Calculated results with some random noise added

| formula | case | method | remark | result |
|---|---|---|---|---|
| rutile GeO2 | F-on-O substitution in the first coordination shell of the O vacancy | approximate HSE06 | - | binding energy (positive if they attract) (Fermi level at the conduction band's bottom) 0.54 eV |
| α-Al2O3 | nearest-neighbour pair of substitutional Zn on the Al site and one Mg atom in place of a host Al atom | approximate HSE06 | - | binding energy for Mg_Al(0) + Zn_Al(0) → Mg_Al–Zn_Al(0) 0.58 eV |
| alpha-SnO | Y on Sn's site next to Y on Sn's site | approximate HSE06 | - | complex binding energy for total charge +2 0.55 eV |
| monoclinic Ga2O3 | 1NN complex of substitutional C on the O site with the S_O substitutional defect | approximate HSE06 | C_O–S_O(+4) may not be converged; the host may rearrange around C_O–S_O(+4) | stabilization energy of the pair in C_O(+4) + S_O(0) → C_O–S_O(+4) -0.67 eV |